Surrogate-model predictions

According to ML-predicted HSE06, a single Fe interstitial directly beside Be substituting for In in cubic In2O3 has a binding energy (positive if they attract) (Fermi level at the conduction band's bottom) of 1.26 eV.

According to ML-estimated HSE06, the Na_i defect directly beside the In-on-Zn substitution in zinc-blende ZnS has a binding energy in the neutral charge state of 0.28 eV.

At the ML-predicted HSE06 level, Li on Si moving with a neighbouring V_Si [+1] in 3C-SiC shows a migration enthalpy of 4.2 eV.

At the ML-estimated HSE06 level, the W_Ga-W_Ga pair in wurtzite GaN [P63mc] shows a fixed-charge binding energy for W_Ga(0) + W_Ga(0) → W_Ga–W_Ga(0) of 0.87 eV.

According to ML-estimated r2SCAN, Cr atom at an interstitial site in charge state 0 in Si3N4 (β-phase) has a long-range migration barrier of 0.38 eV.

At the surrogate HSE06 level, the nearest-neighbour configuration of the Ga-on-Zr substitution and one Ag atom in place of a host Zr atom in HfZrO4 [Pc] (an ordered alloy) shows a binding energy (positive if they attract) (Ag_Zr(-2) + Ga_Zr(-1) → Ag_Zr–Ga_Zr(-3)) of 0.1 eV.

According to ML-estimated HSE06, the Mn_i defect immediately neighbouring an extra H atom between lattice sites in bixbyite Y2O3 (remark: shallow levels aren't counted) has a transition level below conduction band (+1/0) of 2.47 eV.

At the ML-estimated HSE06 level, As on O's site next to Ta on Zr's site in monoclinic ZrO2 shows a neutral-state association energy of 2.77 eV.